Estimates for ideal, clean interfaces

Crystal & Method & Separation work [J/m²] \\
\hline
BaMg$_2$As$_2$(0001) [P-3m1] with an AgCl(110) [Fm-3m] overlayer & surrogate r2SCAN+rVV10 & 1.25 \\
Ti$_3$Al(10-10) [P6$_3$/mmc] with a MoSi$_2$(110) [I4/mmm] overlayer & surrogate r2SCAN+rVV10 & 4.24 \\